Estimates for ideal, clean interfaces

{"compound": "cubic HfRu(110)/tetragonal WB(001) junction", "method": "ML-estimated r²SCAN+rVV10", "ideal work of separation [J/m²]": 5.01}
{"compound": "monoclinic Nb₆C₅(111̄)/orthorhombic Mo₂C(101) junction", "method": "ML-estimated r²SCAN+rVV10", "ideal work of separation [J/m²]": 4.18}